Estimates, from a fitted model

Each compound, then its ML-estimated highest zone-center phonon frequency [cm^-1]
MoSBr2 (C2/m), 461
Fe1.34O3P0.66, 1092
Al4Si3, 426
Ba2PClO4, 1062
NbB3 (No. 187), 883
FeBrO, 611
Ca(ClO3)2, 1061
NiS1.2Se0.8 (No. 205), 434